{"formula": "orthorhombic ZnMoO₄", "sg": "Pna2₁, No. 33", "xc": "ML-DD-r²SCANH with spin-orbit coupling", "estimated band-gap energy [eV]": 6.2}
{"formula": "orthorhombic PbGa₄O₇", "sg": "Pmn2₁, No. 31", "xc": "ML-r2SCAN", "static k value": 12}
{"formula": "CsRbS", "sg": "Pnma", "case": "at 300 K", "xc": "ML-r²SCAN+rVV10", "κL (isotopically pure) [W m-1 K-1]": 0.6}
{"formula": "hexagonal Nb₂AlC(0001) grown on hexagonal TaB₂(0001), coincidence cell 3", "xc": "ML-r²SCAN+rVV10", "remark": "this method failed a lab check", "separation work [J m⁻²]": 6.5}
{"formula": "amorphous SiO₂/HfO₂ with a mixed-oxide dipole layer (75% Cs, 25% Rb)", "xc": "ML-r2SCAN", "remark": "a learned potential made the glass; this method failed a lab check; the HfO2 is largely crystalline", "ΔVt [V]": -2.19}
{"formula": "amorphous Ge₁₃As₈₇", "xc": "ML-r²SCAN+D3", "remark": "a learned potential made the glass", "energy of formation [eV/atom]": 0.0}
{"formula": "tetragonal La₂Ni₄ZnSi₃", "sg": "P4mm, No. 99", "xc": "ML-r2SCAN", "E_f [eV/atom]": -0.6}
{"formula": "orthorhombic ZrCuGe", "sg": "Pnma, No. 62", "case": "Vac_Ge migration, path: the easiest", "xc": "ML-r²SCAN on a learned potential's paths", "migration energy ΔEm [eV]": 1.4}
{"formula": "orthorhombic LuYO₃", "sg": "Pnma, No. 62", "case": "(210)-oriented surface, from the bulk band edges", "xc": "ML-r2SCAN", "ionization energy [eV]": 6.0}
{"formula": "rhombohedral ZrCl₂", "sg": "R-3m, No. 166", "case": "temperature: 300", "xc": "ML-r²SCAN+rVV10", "κL (avg., isotopically pure, 300 K, r2SCAN-BTE) [W m-1 K-1]": 27}
{"formula": "orthorhombic NaBeVO₄", "sg": "Pna2₁, No. 33", "xc": "ML-r2SCAN", "static k value": 7}
{"formula": "amorphous Si79La21 oxide", "xc": "ML-r²SCAN+rVV10", "remark": "a learned potential made the glass", "mass density [g/cm3]": 3.2}
{"formula": "monoclinic CaGa₂P₂", "sg": "P2/m, No. 10", "case": "P on the Ga site", "xc": "ML-r²SCAN+rVV10 with HSE06 band edges", "remark": "further charges may be stable", "(0/-1) level relative to the valence band maximum [eV]": 0.8}
{"formula": "Cu3Se2 on Si(111)", "xc": "ML-r²SCAN with HSE06 band edges", "remark": "this method failed a lab check", "barrier height ΦBn [eV]": 0.5}
{"formula": "trigonal NaThAgAs₂", "sg": "P3m1, No. 156", "xc": "ML-HSEsol", "E_f [eV/atom]": -0.9}
{"formula": "interface between Cr(110) and BaF₂(111)", "xc": "ML-r²SCAN+rVV10 with HSE06 band edges", "barrier height ΦBn [eV]": 2.4}
{"formula": "rhombohedral La₂MgGeO₆", "sg": "R-3, No. 148", "case": "Zr dopant on a La site", "xc": "ML-HSE06", "remark": "further charges may be stable", "(+1/0) level relative to the valence band maximum [eV]": 5.0}
{"formula": "amorphous 82.4SiO₂-12.4Al₂O₃-5.3Y₂O₃ (mol%)", "xc": "ML-r²SCAN+rVV10", "remark": "a learned potential made the glass", "mass density [g/cm3]": 2.6}
{"formula": "Ba3In2Ge4", "sg": "C2/m", "xc": "ML-r2SCAN", "resistivity ρ at 300 K [micro-ohm cm]": 114}
{"formula": "orthorhombic K₄ZrSe₄", "sg": "Pnma, No. 62", "case": "(011)-oriented surface", "xc": "ML-r²SCAN+rVV10", "ionization energy [eV]": 4.2}
{"formula": "HfYAl2", "sg": "P4/mmm", "case": "(001) surface", "xc": "ML-r2SCAN", "electron work function [eV]": 3.4}
{"formula": "orthorhombic Rb₂CaCdF₆", "sg": "Pmc2₁, No. 26", "xc": "ML-r2SCAN", "static k value": 8}
{"formula": "orthorhombic BaCaMoO₅", "sg": "Pnma, No. 62", "xc": "ML-HSE06", "estimated band-gap energy [eV]": 3.6}
{"formula": "melt-quenched amorphous SiLaOxNy (Si:La = 96:4, O:N = 95:5)", "xc": "an ML model of a learned potential", "mass density [g/cm3]": 2.4}